Machine-learning estimates, not calculations

Compound & Space group & Case & Method & Result \\
\hline
wurtzite AlN & - & substitutional As on the Al site and substitutional Se on the N site on neighbouring sites & ML-predicted HSE06 & energy released by the reaction As_Al(-2) + Se_N(+1) → As_Al–Se_N(-1) 2.28 eV \\
c-BN & - & substitutional carbon on the nitrogen sublattice paired with a hafnium atom occupying a boron site & surrogate HSE06 & neutral-state association energy 4.86 eV \\
zinc-blende ZnSe & F-43m & nearest-neighbor pair of Ti replacing a Zn atom and a C_Se substitution & estimated HSE06 & complex binding energy with E_F at the valence band's top 0.54 eV \\
monoclinic HfO$_{2}$ & - & complex of titanium incorporated on the hafnium sublattice and vanadium at an interstitial site & surrogate HSE & association energy for Ti$_{\mathrm{Hf}}$′′ + vanadium$_{\mathrm{i}}$′ -> (Ti$_{\mathrm{Hf}}$-vanadium$_{\mathrm{i}}$)′′′ (energy released on pairing) 0.09 eV \\